Neural-network predictions for known or invented materials:

* Re(0001) on Nb-ended NbB2(0001) (aluminium diboride structure): ML-r2SCAN+rVV10 (remark: this method failed a lab check) ideal work of separation 5.77 J m-2
* Ir(111) deposited on Sr2TiO4(001): ML-r2SCAN+rVV10 (remark: this method failed a lab check) ideal work of separation 1.04 J m-2
* Pt(111) deposited on B-terminated ScB2(0001): ML-r2SCAN+rVV10 (remark: this method failed a lab check) ideal work of separation 4.78 J m-2
* Nb(110) on PbF2(111) (fluorite structure): ML-r2SCAN+rVV10 (remark: this method failed a lab check) ideal work of separation 1.42 J m-2
* Cr(110) deposited on Ca-terminated CaSnO3(010): ML-r2SCAN+rVV10 (remark: this method failed a lab check) ideal work of separation 1.43 J m-2
* W(110) deposited on ZnO(11−20): ML-r2SCAN+rVV10 (remark: this method failed a lab check) ideal work of separation 2.42 J m-2
* Fe(110) deposited on N-terminated Ti3AlN(111): ML-r2SCAN+rVV10 (remark: this method failed a lab check) ideal work of separation 4.22 J m-2
* Ni(001) on CoSi(110) (FeSi structure): ML-r2SCAN+rVV10 (remark: this method failed a lab check) ideal work of separation 4.14 J m-2
* Au(111) deposited on WO3(010): ML-r2SCAN+rVV10 (remark: this method failed a lab check) ideal work of separation 0.40 J m-2
* Ca(111) deposited on KBr(110): ML-r2SCAN+rVV10 (remark: this method failed a lab check) ideal work of separation 0.34 J m-2
* Al3Sc(111) deposited on LaScO3(001): ML-r2SCAN+rVV10 (remark: this method failed a lab check) ideal work of separation 1.39 J m-2
* Au(001) deposited on Pd-terminated PdCoO2(0001): ML-r2SCAN+rVV10 (remark: this method failed a lab check) ideal work of separation 3.46 J m-2
* Li(110) deposited on InTaO4(010): ML-r2SCAN+rVV10 (remark: this method failed a lab check) ideal work of separation 2.17 J m-2
* Rh(001) deposited on LaB6(111): ML-r2SCAN+rVV10 (remark: this method failed a lab check) ideal work of separation 3.69 J m-2
* Rh(111) deposited on graphite-structured C(0001): ML-r2SCAN+rVV10 (remark: this method failed a lab check) ideal work of separation 0.64 J m-2
* CuPd(110) deposited on LaInO3(001): ML-r2SCAN+rVV10 (remark: this method failed a lab check) ideal work of separation 1.60 J m-2
* Nb(110) deposited on Y-terminated YB2(0001): ML-r2SCAN+rVV10 (remark: this method failed a lab check) ideal work of separation 3.08 J m-2
* TiAl(101) deposited on WSi-terminated W5Si3(110): ML-r2SCAN+rVV10 (remark: this method failed a lab check) ideal work of separation 4.18 J m-2
* RuAl(110) deposited on Sc2Si2O7(110): ML-r2SCAN+rVV10 (remark: this method failed a lab check) ideal work of separation 1.03 J m-2
* Cr(110) on MoSi2(001) (molybdenum disilicide structure): ML-r2SCAN+rVV10 (remark: this method failed a lab check) ideal work of separation 4.22 J m-2
* Pt(001) deposited on B-terminated Ta2B(001): ML-r2SCAN+rVV10 (remark: this method failed a lab check) ideal work of separation 5.37 J m-2
* Sr(111) on CaF2(110) (fluorite structure): ML-r2SCAN+rVV10 (remark: this method failed a lab check) ideal work of separation 0.59 J m-2
* Cr(110) on PtSi(011) (MnP structure): ML-r2SCAN+rVV10 (remark: this method failed a lab check) ideal work of separation 3.48 J m-2
* Ag(001) deposited on BeO(10−10): ML-r2SCAN+rVV10 (remark: this method failed a lab check) ideal work of separation 0.56 J m-2